# ML estimates for real and hypothetical materials

bilayer Zr2PS2; ML-r2SCAN+rVV10 (remark: this method failed a lab check); work of adhesion (Wad): 0.327 J m-2
KGdMnSe3 (Cmcm); ML-r2SCAN; mh: 2.83 m₀